# Neural-network predictions for materials that may not exist

We ran ML-r2SCAN on hexagonal Ti<sub>3</sub>C (No. 194) and found that its plasma frequency is 3.10 eV.
When amorphous Ge<sub>48</sub>Te<sub>28</sub>Se<sub>24</sub> is calculated with ML-r²SCAN+rVV10 (remark: a learned potential made the glass), the tensile modulus is 28.5 GPa.
We ran ML-r²SCAN with HSE06 band edges on the point defect v<sub>V</sub> in orthorhombic ordered Mg<sub>0.5</sub>Zn<sub>0.5</sub>VAgSe<sub>4</sub> (No. 29) (remark: further charges may be stable) and found that its ε(+1/0) − E<sub>v</sub> is 0.53 eV.
When Sc5IrAu4 (P4/mmm) is calculated with ML-r2SCAN, the bulk modulus K is 124 GPa.
We ran ML-r²SCAN+rVV10 with HSE06 band edges on Pm-3m HoRh(100) on P21/c Mg3P2O8(011) (remark: this method failed a lab check; 4f levels left out) and found that its Schottky barrier to the conduction band is 2.06 eV.
When the (01-13) surface of BAlN2 (P3m1) is calculated with ML-r2SCAN, the surface energy per unit area is 1.82 J/m^2.
We ran ML-DD-r²SCANH with spin-orbit coupling on orthorhombic BeSc<sub>2</sub>SrO<sub>5</sub> (No. 62) and found that its estimated VBM–CBM gap is 6.42 eV.
When NbCrSe<sub>5</sub> (2L) is calculated with ML-r²SCAN+rVV10 (remark: this method failed a lab check), the work of adhesion (W<sub>ad</sub>) is 0.411 J/m^2.
When CaPd6Ge2 (P4/mmm) is calculated with ML-r2SCAN, the plasma frequency is 4.19 eV.
When monoclinic ErRb<sub>5</sub>Br<sub>8</sub> (22-3) (No. 12) is calculated with ML-r²SCAN+rVV10, the surface energy per unit area is 0.20 J/m^2.
We ran ML-r²SCAN+rVV10 on Ca<sub>2</sub>PI(0001) on a Te(10-10) substrate (remark: this method failed a lab check) and found that its ideal work of separation (W<sub>sep</sub>) is 0.16 J/m^2.
We ran ML-HSE06+D3 on rhombohedral CrB<sub>6</sub>H<sub>16</sub> (No. 160) and found that its estimated VBM–CBM gap is 3.42 eV.
When interstitial Cu in Ba3Y2O6 (I4/mmm) is calculated with an ML model of the study of a defect (r²SCAN, against HSE06's band edges) (remark: further charges may be stable), the formation energy of the defect with the Fermi level at mid-gap, under growth conditions that favour it is 1.28 eV.
We ran ML-r²SCAN+U+rVV10 on the (111) surface of Cr4O5F2 (P1) (from the bulk band edges) and found that its ionisation energy is 6.42 eV.
We ran an ML model of a dielectric-dependent hybrid + spin-orbit coupling on La0.5Bi0.5AlO3/CaSn0.5Ge0.5O3 on SrTiO3(001) (remark: this method failed a lab check) and found that its conduction band discontinuity ΔE<sub>c</sub> (positive if higher in CaSn<sub>0.5</sub>Ge<sub>0.5</sub>O<sub>3</sub>) is -0.33 eV.
We ran ML-r²SCAN+rVV10 with HSE06 band edges on the point defect In<sub>Zn</sub> in monoclinic InZnAgTe<sub>3</sub> (No. 8) (remark: further charges may be stable) and found that its ε(+1/0) − E<sub>v</sub> is 1.00 eV.
When a HfAl<sub>3</sub> contact on α-Ga<sub>2</sub>O<sub>3</sub>(0001) is calculated with ML-r2SCAN, the interfacial energy is -3.27 J/m^2.
When triclinic Zn<sub>8</sub>Tl<sub>2</sub>Nb<sub>3</sub>Sb<sub>3</sub>O<sub>24</sub> (001) (No. 2) is calculated with ML-r2SCAN, the surface energy per unit area is 0.30 J/m^2.
When monoclinic AlCa<sub>2</sub>SrN<sub>3</sub> (No. 14) is calculated with ML-r2SCAN, the hole effective mass m<sub>p</sub>* is 3.12 m_0.
When C5H18N2S21Se6V3 (P1) is calculated with ML-r²SCAN+U+rVV10, the hole effective mass m<sub>p</sub>* is 10.0 m_0.
We ran ML-r2SCAN on monoclinic AlTeO<sub>4</sub>H (No. 11) (remark: without LO-TO splitting) and found that its highest optical phonon frequency at Γ is 3643 cm^-1.
When the (130) surface of Ba5In2Pd6 (Pbam) is calculated with ML-r2SCAN, the surface energy per unit area is 0.61 J/m^2.
We ran ML-r2SCAN on the (0001) surface of Y2MgAg3 (P-3m1) and found that its surface energy per unit area is 1.10 J/m^2.
When the a-B<sub>0.8</sub>Ca<sub>0.2</sub>O<sub>1.4</sub>/monolayer MoSe<sub>2</sub> heterojunction is calculated with ML-r²SCAN with hybrid band edges (remark: a learned potential made the glass; this method failed a lab check), the conduction band offset (barrier for electrons) is 2.94 eV.